Approximate values from a learned model for possibly hypothetical materials.

C<sub>16</sub>H<sub>14</sub>Cl<sub>3</sub>N<sub>3</sub>O (space group P-1, No. 2) | ML-r²SCAN+rVV10 | electron effective mass 7.0 m₀
ordered MgTe<sub>0.5</sub>Se<sub>0.5</sub> (space group I-42d, No. 122) | ML-r²SCAN+rVV10 | electron effective mass 0.221 m₀
ordered Zr<sub>0.75</sub>Ti<sub>0.25</sub>O<sub>2</sub> (space group I-42m, No. 121) | ML-DFT-r2SCAN | electron effective mass 3.0 m₀
KGaF<sub>4</sub> (potassium tetrafluorogallate) (space group Pnma, No. 62) | ML-DFT-r2SCAN | electron effective mass 0.60 m₀
C<sub>14</sub>H<sub>32</sub>N<sub>2</sub>O<sub>8</sub>P<sub>2</sub> (space group P2/m, No. 10) | ML-r²SCAN+rVV10 | electron effective mass 2.72 m₀
P<sub>2</sub>SeS<sub>2</sub> (space group P2<sub>1</sub>/c, No. 14) | ML-r²SCAN+rVV10 | electron effective mass 0.75 m₀
ordered K<sub>2</sub>TiSb<sub>2</sub>Se<sub>0.75</sub>S<sub>5.25</sub> (space group P-1, No. 2) | ML-r²SCAN+rVV10 | electron effective mass 3.4 m₀
HgB<sub>12</sub>H<sub>12</sub> (space group C2/c, No. 15) | ML-DFT-r2SCAN | electron effective mass 1.27 m₀